Surrogate-model predictions (not calculations):

Q: What does ML-r²SCAN give for Mo3Ge on β-Ga2O3(100)?
A: The interface energy is 1.7 J/m².